Machine-learning estimates for possibly hypothetical materials (not simulated directly).

Ni2Ta2O7 (C2/m) | ML-DFT-r2SCAN | band gap pressure coefficient -5 meV/GPa
Ba2NbMoO6 (I4_1/amd) | ML-DFT-r2SCAN | band gap pressure coefficient -29 meV/GPa
Rb2V2ZnF9 (Cmm2) | ML-r2SCAN+U | band gap pressure coefficient -4 meV/GPa
InSn(PO4)2 (C2/m) | ML-r2SCAN+U | band gap pressure coefficient 22 meV/GPa